{"compound": "Cd₂NbAs₃", "space_group": "Cmc2₁", "system": "arsenic-site vacancy (V(As))", "method": "ML-r²SCAN with HSE06 band edges", "remark": "further charges may be stable", "trap level Et − Ev (0/-) [eV]": 0.84}
{"compound": "I4/mmm Rb₂HgO₂(001)/Cmc2₁ Bi₂GeO₅(100) heterojunction", "method": "ML-r²SCAN+rVV10 with HSE06 band edges", "valence band step from Bi₂GeO₅ to Rb₂HgO₂ [eV]": 1.61}
{"compound": "Rb₂NaIn₃Te₆", "space_group": "Ibam", "method": "ML-GW (G0W0@r²SCAN)", "estimated band gap Eg [eV]": 2.37}
{"compound": "AlGa₃Ag₆B₂Se₁₂", "space_group": "I4̄", "system": "temperature: 300 K", "method": "ML-DFT-r2SCAN", "kL (no isotope scattering) [W m⁻¹ K⁻¹]": 0.45}
{"compound": "amorphous Zr₀.₇P₀.₃S₁.₃₁N₀.₅₆/1L-WS₂ interface", "method": "ML-r²SCAN with hybrid band edges", "remark": "a learned potential made the glass; this method failed a lab check", "electron tunneling barrier [eV]": 0.63}
{"compound": "InₓGa₁₋ₓAs (x = 0.875)/AlSb heterostructure on a (001) ZnTe substrate", "method": "ML-HSE06 with spin–orbit coupling", "remark": "this method failed a lab check", "conduction band step from In₀.₈₇₅Ga₀.₁₂₅As to AlSb [eV]": 1.36}
{"compound": "R-3c LaAlO3(11-20) on Fm-3m BaSe(100)", "method": "ML-r²SCAN+rVV10 with HSE06 band edges", "valence band step from BaSe to LaAlO₃ [eV]": -2.03}
{"compound": "Fr₂LiF₆", "space_group": "I4/mmm", "method": "ML-r²SCAN+U+rVV10", "hole eff. mass [m₀]": 8.9}
{"compound": "1L-PdS₂ in contact with Au(110)", "method": "ML-r²SCAN+rVV10 with HSE06 band edges", "remark": "this method failed a lab check", "electron injection barrier [eV]": 0.51}
{"compound": "Rb₄BiPa₃O₁₂", "space_group": "Im3̄m", "method": "ML-r²SCAN and HSE06", "static dielectric constant ε0": 22.9}
{"compound": "Sr₀.₅Ca₀.₅Hf₀.₇₅Sn₀.₂₅O₃/Ba₀.₅Ca₀.₅Sn₀.₇₅Ti₀.₂₅O₃ heterostructure on a (001) KTaO₃ substrate", "method": "an ML model of a dielectric-dependent hybrid with spin–orbit coupling", "remark": "this method failed a lab check", "conduction band step from Sr₀.₅Ca₀.₅Hf₀.₇₅Sn₀.₂₅O₃ to Ba₀.₅Ca₀.₅Sn₀.₇₅Ti₀.₂₅O₃ [eV]": -1.55}
{"compound": "amorphous Se59Al41 oxynitride with 20% N", "method": "ML-DFT-r2SCAN", "remark": "a learned potential made the glass", "E_form [eV atom⁻¹]": -1.89}
{"compound": "Al5V18Ge10", "space_group": "Pm", "method": "ML-DFT-PBEsol", "shear elastic modulus [GPa]": 89}
{"compound": "Hf₂YNb₄C₅", "space_group": "P3m1", "method": "ML-DFT-r2SCAN", "compression modulus [GPa]": 208}
{"compound": "Fm3̄m Li₂Se(111)/I4̄2d CuGaS₂(110) heterojunction", "method": "ML-r²SCAN+rVV10 with HSE06 band edges", "valence band step from CuGaS₂ to Li₂Se [eV]": -0.43}
{"compound": "NaLi₂Ti₂CrO₆", "space_group": "Cc", "method": "ML-DFT-r2SCAN", "shear elastic modulus [GPa]": 89}
{"compound": "CdS/In₀.₆₈₇₅Al₀.₃₁₂₅As₀.₅₆₂₅P₀.₄₃₇₅ heterostructure on a (001) GaAs substrate", "method": "ML-HSE06 with spin–orbit coupling", "remark": "this method failed a lab check", "conduction band step from CdS to In₀.₆₈₇₅Al₀.₃₁₂₅As₀.₅₆₂₅P₀.₄₃₇₅ [eV]": 0.63}
{"compound": "glassy Si-Sr-O-N (cation ratio Si:Sr = 91:9, N/(N+O) = 0.35)", "method": "ML-r²SCAN+rVV10", "remark": "a learned potential made the glass", "elastic modulus [GPa]": 114}
{"compound": "HfSn/diamond(001)", "method": "ML-r²SCAN with HSE06 band edges", "remark": "this method failed a lab check", "electron injection barrier [eV]": 3.87}
{"compound": "amorphous Si53Sn30W17 oxide", "method": "ML-r²SCAN+rVV10", "remark": "a learned potential made the glass", "density ρ [g/cc]": 4.06}
{"compound": "Fm-3m Al(110) on P4/nmm SnO(001)", "method": "ML-r²SCAN+rVV10 with HSE06 band edges", "remark": "this method failed a lab check", "electron injection barrier [eV]": -0.17}
{"compound": "Cs₉K₃Fe₄P₈", "space_group": "R3̄", "system": "temperature: 300 K", "method": "ML-r²SCAN+rVV10", "kL (no isotope scattering) [W m⁻¹ K⁻¹]": 0.45}
{"compound": "amorphous Se73Ba10Y9B8 oxide", "method": "ML-r²SCAN with HSE06's shift", "remark": "a learned potential made the glass; this method failed a lab check", "estimated optical band gap (Tauc) [eV]": 4.62}
{"compound": "Fm3̄m LiCl(100)/Fd3̄m N(110) heterojunction", "method": "ML-r²SCAN+rVV10 with HSE06 band edges", "valence band step from N to LiCl [eV]": 0.73}